Rough figures, taken from calculations and perturbed at random

Task: estimate the approximate HSE06 result for a substitutional Cl impurity at the Te site adjacent to a substitutional P impurity at the Te site in zinc-blende cadmium telluride.
Answer: E_bind (isolated defects minus complex) for neutral pair from neutral constituents 1.72 eV

Q: What does approximate HSE06 give for a substitutional Ga impurity at the Sn site adjacent to a vacant O site in rutile stannic oxide?
A: The E_bind (isolated defects minus complex) for EF at the CBM is 0.83 eV.

Task: estimate the approximate HSE06 result for a substitutional Zr impurity at the Ga site adjacent to a vacant Ga site in β-gallia (remark: Zr_Ga–v_Ga can rearrange into a lower defect; v_Ga can rearrange into a lower defect).
Answer: E_bind (isolated defects minus complex) for (Zr(Ga)-Va(Ga))⁰ formed from Zr(Ga)⁺¹ + Va(Ga)⁻¹ 0.43 eV

Q: What does approximate HSE06 give for a substitutional Al impurity at the Zr site adjacent to a substitutional Ta impurity at the Zr site in monoclinic zirconium oxide in P2₁/c?
A: The E_bind (isolated defects minus complex) for (Al(Zr)-Ta(Zr))⁰ formed from Al(Zr)⁻¹ + Ta(Zr)⁺¹ is 0.15 eV.

Task: estimate the approximate HSE06 result for a substitutional B impurity at the Si site adjacent to a vacant O site in hafnium orthosilicate (HfSiO₄) in I4₁/amd (remark: B_Si–v_O(-5) has rearranged away from the named sites; some electrons of B_Si–v_O(-5) may be the host's own; B_Si–v_O(-5) may not be converged; some electrons of v_O(-3) may be the host's own).
Answer: E_bind (isolated defects minus complex) for (B(Si)-Va(O))⁻⁵ formed from B(Si)⁻¹ + Va(O)⁻³ + e⁻ -1.44 eV

Q: What does approximate HSE06 give for a substitutional Li impurity at the Ga site adjacent to Li at an interstitial site in wurtzite gallium(III) nitride in P6₃mc?
A: The E_bind (isolated defects minus complex) for (Li(Ga)-Liᵢ)⁺¹ formed from Li(Ga)⁰ + Liᵢ⁺¹ is 0.9 eV.

Q: What does approximate HSE06 give for a substitutional vanadium impurity at the Si site adjacent to interstitial C in 4H-silicon carbide in P6₃mc?
A: The E_bind (isolated defects minus complex) for (vanadium(Si)-Cᵢ)⁺³ formed from vanadium(Si)⁺¹ + Cᵢ⁺² is 0.87 eV.

Q: What does approximate HSE06 give for a substitutional B atom adjacent to Li at an interstitial site in diamond-cubic germanium?
A: The E_bind (isolated defects minus complex) for (B(Ge)-Liᵢ)⁰ formed from B(Ge)⁻¹ + Liᵢ⁺¹ is 0.51 eV.

Q: What does approximate HSE06 give for Ge on Y's site next to a vacancy of Y in cubic Y2O3 in Ia-3?
A: The E_bind (isolated defects minus complex) for (Ge(Y)-Va(Y))⁻² formed from Ge(Y)⁺¹ + Va(Y)⁻³ is 1.28 eV.

Task: estimate the approximate HSE06 result for a substitutional Lu impurity at the Hf site adjacent to a substitutional Ti impurity at the Hf site in monoclinic hafnium dioxide in P2₁/c.
Answer: E_bind (isolated defects minus complex) for (Lu(Hf)-Ti(Hf))⁰ formed from Lu(Hf)⁰ + Ti(Hf)⁰ -0.4 eV

Q: What does approximate HSE06 give for Hf on Si's site next to Mg on Si's site in alpha-quartz SiO2 in P3221?
A: The E_bind (isolated defects minus complex) for (Hf(Si)-Mg(Si))⁻¹ formed from Hf(Si)⁰ + Mg(Si)⁻¹ is 0.66 eV.

Q: What does approximate HSE06 give for a substitutional F impurity at the O site adjacent to a substitutional F impurity at the O site in rhombohedral lanthanum aluminum oxide in R3̄c?
A: The E_bind (isolated defects minus complex) for (F(O)-F(O))⁺² formed from F(O)⁺¹ + F(O)⁺¹ is -0.84 eV.

Q: What does approximate HSE06 give for antisite Ga on the As sublattice adjacent to a substitutional N impurity at the As site in zinc-blende gallium(III) arsenide in F4̄3m?
A: The E_bind (isolated defects minus complex) for EF at midgap is 0.49 eV.

Q: What does approximate HSE06 give for a substitutional Mg impurity at the Ti site adjacent to H at an interstitial site in rutile (titania) (remark: sensitive to the host's soft mode)?
A: The E_bind (isolated defects minus complex) for EF at midgap is -0.02 eV.

Task: estimate the approximate HSE06 result for a substitutional Ga impurity at the In site adjacent to a substitutional W impurity at the In site in bixbyite indium sesquioxide in Ia3̄.
Answer: E_bind (isolated defects minus complex) for (Ga(In)-W(In))⁺³ formed from Ga(In)⁰ + W(In)⁺³ 0.31 eV

Task: estimate the approximate HSE06 result for a substitutional Se impurity at the P site adjacent to a substitutional Zn impurity at the In site in zinc-blende indium(III) phosphide in F4̄3m.
Answer: E_bind (isolated defects minus complex) for (Se(P)-Zn(In))⁰ formed from Se(P)⁺¹ + Zn(In)⁻¹ 0.47 eV